Estimates, from a fitted model

For each compound: ML-estimated tensile modulus [gigapascals]; ML-estimated polycrystalline bulk modulus [gigapascals]
Ti$_{0.108}$Cu$_{0.252}$Ta$_{0.43}$V$_{0.21}$C | 361 263
Ti$_2$AlS | 185 121
Fe$_{0.95}$Ni$_{0.05}$ | 191 153
Eu$_{0.95}$Gd$_{0.05}$ | 19.9 12.1
BaNaAs$_3$O$_9$ | 77 57
Ti$_{0.93}$In$_{0.07}$ | 124 105
Eu$_2$OTe$_2$ (P2$_1$/c, monoclinic) | 56 51
Na$_2$Fe$_2$Mo$_3$O$_{12}$ | 63 47.8
Ti$_{0.93}$V$_{0.07}$C | 459 247
TiTe$_{12}$ | 39.6 25.7
V0.08Pt0.92 | 206 270
Mn$_6$Ni$_{16}$Si$_{6.94}$B$_{0.06}$ | 200 168
Co6Cr7 | 270 194
Im-3m Fe0.96Ni0.04 | 196 156
yttrium zirconate | 233 167
PbBiGdO | 56 57